Estimates for ideal, clean interfaces

Q: What does surrogate r²SCAN+rVV10 give for tetragonal Pt<sub>2</sub>Si(100) grown on cubic Ir(100)?
A: The work per unit area to separate the interface into two free surfaces is 4.22 J/m^2.